Estimates for ideal, clean interfaces

CsCl-type TiTc(111)/body-centered cubic W(110) was studied in ML-predicted r²SCAN+rVV10, where its work of separation (WoS) equals 5.1 J m⁻².

Within ML-predicted r²SCAN+rVV10, cubic CrN(100)/NaCl-type KH(110) is found to have a work of separation (WoS) of 0.8 J m⁻².

L12 Ni3Si(100)/trirutile-type Bi2MgO6(100) was studied in ML-predicted r²SCAN+rVV10 (remark: this method failed a lab check: work of separation), where its work of separation (WoS) equals 4 J m⁻².

monoclinic MoO2(010)/bct In(110) was studied in ML-predicted r²SCAN+rVV10, where its work of separation (WoS) equals 1 J m⁻².

Within ML-predicted r²SCAN+rVV10, orthorhombic NiSi(001)/rhombohedral RbNdS2(10-11) (remark: this method failed a lab check: work of separation) is found to have a work of separation (WoS) of 0.8 J m⁻².

hexagonal NiAs(10-10)/orthorhombic V2MoO8(010) was studied in ML-predicted r²SCAN+rVV10 (remark: this method failed a lab check: work of separation), where its work of separation (WoS) equals 0.8 J m⁻².

Within ML-predicted r²SCAN+rVV10, CsCl-type HoRh(110)/rhombohedral BaTiO3(11-20) (remark: this method failed a lab check: work of separation) is found to have a work of separation (WoS) of 2 J m⁻².

Within ML-predicted r²SCAN+rVV10, β-Ta2N(0001)/tetragonal Ta2Si(112) is found to have a work of separation (WoS) of 5.3 J m⁻².

Within ML-predicted r²SCAN+rVV10, cubic SrPd2(110)/face-centered cubic Au(100) is found to have a work of separation (WoS) of 2.5 J m⁻².

I4/mmm Mn2Au(103) on P4/mmm FePd(101) was studied in ML-predicted r²SCAN+rVV10, where its work of separation (WoS) equals 3 J m⁻².

Within ML-predicted r²SCAN+rVV10, rhombohedral LiCoO2(0001)/HfO2(011) [Pbca] is found to have a work of separation (WoS) of 1.8 J m⁻².

Within ML-predicted r²SCAN+rVV10, Pm-3m NdZn(111) on R-3c InF3(0001) (remark: this method failed a lab check: work of separation) is found to have a work of separation (WoS) of 3 J m⁻².

P4/mmm MnPt(001) on C2/c NdB3O6(10-1) was studied in ML-predicted r²SCAN+rVV10 (remark: this method failed a lab check: work of separation), where its work of separation (WoS) equals 1.1 J m⁻².

Within ML-predicted r²SCAN+rVV10, cubic LaPt2(111)/B2 TbZn(111) is found to have a work of separation (WoS) of 3.1 J m⁻².

Within ML-predicted r²SCAN+rVV10, orthorhombic Ir2Si(010)/tetragonal YSi2(001) is found to have a work of separation (WoS) of 3.8 J m⁻².

Within ML-predicted r²SCAN+rVV10, tetragonal SrGa4(112)/cubic GaN(100) (remark: this method failed a lab check: work of separation) is found to have a work of separation (WoS) of 3.1 J m⁻².

Within ML-predicted r²SCAN+rVV10, I4/m Nb4N5(100) on Im-3m Nb(110) is found to have a work of separation (WoS) of 3.5 J m⁻².

Within ML-predicted r²SCAN+rVV10, face-centered cubic Pb(100)/cubic Co2MnSi(111) is found to have a work of separation (WoS) of 2.5 J m⁻².

Within ML-predicted r²SCAN+rVV10, oP10-CrB4(101)/tetragonal Ir3Si(110) is found to have a work of separation (WoS) of 4.9 J m⁻².

Within ML-predicted r²SCAN+rVV10, Im-3m Ta(110) on P42/mnm RuO2(100) is found to have a work of separation (WoS) of 5.4 J m⁻².

B1 HoS(100)/tetragonal ZnSnP2(110) was studied in ML-predicted r²SCAN+rVV10 (remark: this method failed a lab check: work of separation), where its work of separation (WoS) equals 1.2 J m⁻².

orthorhombic PdGe(101)/body-centered cubic W(110) was studied in ML-predicted r²SCAN+rVV10, where its work of separation (WoS) equals 3.8 J m⁻².

tetragonal CoPt(101)/orthorhombic BaPdS2(110) was studied in ML-predicted r²SCAN+rVV10 (remark: this method failed a lab check: work of separation), where its work of separation (WoS) equals 1.4 J m⁻².

Within ML-predicted r²SCAN+rVV10, scheelite-type CaZnF4(101)/cubic GaP(110) is found to have a work of separation (WoS) of 1.1 J m⁻².